Estimates from a network trained on simulations.

ML-DFT-HSE06 run on LiNa₅O₃ (No. 72) finished: estimated energy gap = 3.6 eV
ML-DFT-r2SCAN run on sodium cyanide (No. 160) finished: electron effective mass = 1.0 m0
ML-DFT-r2SCAN run on ordered Mg₀.₂₅Hg₀.₇₅Te₀.₅Se₀.₂₅S₀.₂₅ (No. 4) finished: formation energy per atom = -0.5 eV per atom
ML-DFT-HSE06 run on Ni₁₂SnGe₃W₃C₂ (No. 189) finished: estimated energy gap = 0.0 eV
ML-r²SCAN+rVV10 run on BiOsTh₂ (No. 225), (110)-oriented surface finished: work function Φ = 3.5 eV
ML-DFT-r2SCAN run on C₄H₁₀N₂O₂ (No. 42), (010)-oriented surface finished: specific surface energy = 0.1 J m-2
an ML model of a dielectric-dependent hybrid + SOC run on K0.5Na0.5TaO3/PbTiO3 on Ba0.5Sr0.5TiO3(001) (remark: this method failed a lab check) finished: conduction-band offset (PbTiO₃ minus K₀.₅Na₀.₅TaO₃) = -0.3 eV
ML-r²SCAN on a learned potential's paths run on V₂TaC₂ (No. 5), Ta vacancy diffusion, path: the easiest finished: migration barrier Em = 3.8 eV
ML-vdW-DF3-opt2 run on gallium(III) sulfide (No. 14) finished: estimated energy gap = 2.1 eV
an ML model of the study of a defect (r²SCAN, against HSE06's band edges) run on Zr₂ON₂ (No. 12), Ge_{N} center (remark: further charges may be stable) finished: defect formation energy at mid-gap under the most favorable growth conditions = 3.5 eV
ML-r²SCAN and r²SCAN+rVV10 run on Mg₃Cs₃SiTe₃Se₆ (No. 12) finished: static dielectric constant κ = 9
ML-r²SCAN+rVV10 with HSE06 band edges run on GaSe (0001) [P6₃/mmc]/Nb₂O₅ (100) [C2/c] heterojunction finished: valence-band offset (GaSe minus Nb₂O₅) = 3.1 eV
ML-DFT-r2SCAN run on GaGe₂As (No. 31) finished: estimated energy gap = 0.5 eV
ML-r²SCAN with HSE06 band edges run on indium monotelluride (No. 160), F_{Te} center (remark: further charges may be stable) finished: charge-state transition level (+/0) referenced to the VBM = 0.4 eV
ML-DFT-r2SCAN run on Nb₂ZrSb₂ (No. 194) finished: formation energy per atom = -0.4 eV per atom
ML-r²SCAN with HSE06 band edges run on MgBaO₂ (No. 63), Sc_{Mg} center, in the growth that favours it most (remark: further charges may be stable) finished: formation energy for EF in the middle of the band gap = -1.1 eV
ML-r²SCAN+rVV10 with HSE06 band edges run on CeRbTeS (No. 160), V_{Ce} center (remark: further charges may be stable) finished: charge-state transition level (0/-) referenced to the VBM = 0.8 eV
ML-r²SCAN+rVV10 run on PtSrBaGe (No. 160) finished: plasma frequency ωp = 2.5 eV
an ML model of a learned potential run on a-SrO-SiO₂ (molar ratio 77:23) finished: mass density = 4.1 g cm⁻³
ML-DFT-r2SCAN run on platinum in iridium at 700 K finished: Gibbs energy of GB segregation = -0.3 eV
ML-DFT-r2SCAN run on NaNiUS3 (Cmcm) finished: formation energy per atom = -1.4 eV per atom
ML-r²SCAN+rVV10 with HSE06 band edges run on BaS (100) [Fm3̄m]/HfO₂ (010) [Pbca] heterojunction finished: valence-band offset (BaS minus HfO₂) = 1.9 eV
ML-r²SCAN+rVV10 run on C₁₀H₁₀HgSnN₂OS (No. 2) finished: hole eff. mass = 4 m0
ML-DFT-r2SCAN run on InMg₃N₃ (No. 9), (111)-oriented surface finished: ionisation energy = 3.9 eV
ML-r²SCAN+rVV10 run on Sc2PdS5 (I4/mmm) finished: estimated energy gap = 0.0 eV
ML-DFT-r2SCAN run on Ac₂TlS₅H (No. 36) finished: hole eff. mass = 1.1 m0
ML-r²SCAN+rVV10 run on a-La₂O₃–ZrO₂–GeO₂ (31.6 mol% La₂O₃, 57.9 mol% ZrO₂, 10.5 mol% GeO₂) (remark: a learned potential made the glass) finished: Young's modulus (Y) = 100 GPa
ML-r²SCAN+rVV10 run on a-Se₅₅La₄₅ (remark: a learned potential made the glass) finished: Young's modulus (Y) = 47 GPa
ML-DFT-r2SCAN run on ordered LaIn₀.₅Ga₀.₅O₃ (No. 14) finished: static dielectric constant κ = 24
ML-r²SCAN+rVV10 run on InK₃Sb₂ (No. 72) finished: hole eff. mass = 1.9 m0
ML-r²SCAN+rVV10 run on a-Ta₂O₅–SnO₂–GeO₂ (30.7 mol% Ta₂O₅, 54.9 mol% SnO₂, 14.4 mol% GeO₂) (remark: a learned potential made the glass) finished: Young's modulus (Y) = 102 GPa
ML-DFT-r2SCAN run on amorphous Zr54Cu46 oxide (remark: a learned potential made the glass) finished: static dielectric constant ε0 = 21